Estimates for ideal, clean interfaces

According to ML-predicted r²SCAN+rVV10, AcH2(110) on top of VN(100) has a work of separation of 1.45 J/m².